# ML estimates for materials that may not exist (not first-principles results)

Calculations on I4/mcm Ta2B(101) on P-6m2 WN(10-10) with ML-r2SCAN+rVV10 (remark: this method failed a lab check) yield a work per unit area to separate the interface into two free surfaces of 3.5 J m-2.
Calculations on the sulvanite-type copper tantalum telluride (100)/tetragonal InGaAs₂(100) [zincblende (110)] interface with ML-r2SCAN+rVV10 (remark: this method failed a lab check) yield a work per unit area to separate the interface into two free surfaces of 0.5 J m-2.
With ML-r2SCAN+rVV10, we obtain for P63/mmc MoSe2(0001) on F-43m AlSb(111)B, fit 2 (remark: this method failed a lab check) a work per unit area to separate the interface into two free surfaces of 0.3 J m-2.
With ML-r2SCAN+rVV10, we obtain for the monoclinic zinc metavanadate (101̄)/α-SeO₂(100) interface (remark: this method failed a lab check) a work per unit area to separate the interface into two free surfaces of 0.3 J m-2.
Calculations on Fm-3m SrF2(111) on Pm-3m VIr3(110) with ML-r2SCAN+rVV10 (remark: this method failed a lab check) yield a work per unit area to separate the interface into two free surfaces of 1.1 J m-2.
With ML-r2SCAN+rVV10, we obtain for Fm-3m TaC(100) on P4/mbm Mo3B2(100) (remark: this method failed a lab check) a work per unit area to separate the interface into two free surfaces of 4.0 J m-2.
Calculations on the tetragonal Ti₅Se₄(110)/hexagonal BaAgP(101̄0) interface with ML-r2SCAN+rVV10 (remark: this method failed a lab check) yield a work per unit area to separate the interface into two free surfaces of 0.7 J m-2.
With ML-r2SCAN+rVV10, we obtain for Im-3m Ta(100) on F-43m BeTe(110) (remark: this method failed a lab check) a work per unit area to separate the interface into two free surfaces of 1.9 J m-2.
With ML-r2SCAN+rVV10, we obtain for Pnma PtGe(011) on P4/nmm AgLaOS(102) (remark: this method failed a lab check) a work per unit area to separate the interface into two free surfaces of 1.2 J m-2.
With ML-r2SCAN+rVV10, we obtain for Fm-3m NaI(100) on Pnma CaTiO3(010) (remark: this method failed a lab check) a work per unit area to separate the interface into two free surfaces of 0.7 J m-2.
With ML-r2SCAN+rVV10, we obtain for the β-PbF₂(110)/rhombohedral germanium telluride (112̄0) interface (remark: this method failed a lab check) a work per unit area to separate the interface into two free surfaces of 0.4 J m-2.
With ML-r2SCAN+rVV10, we obtain for the cubic sodium bromide (110)/rhombohedral Ba₂BiSbO₆(011̄2) interface (remark: this method failed a lab check) a work per unit area to separate the interface into two free surfaces of 0.6 J m-2.